compound; functional; free energy of grain boundary segregation [eV]
Pb in Pd at 850 K; ML-r2SCAN; -0.31